The standard ML-estimated shear modulus G of Y2Se3 is 25 GPa.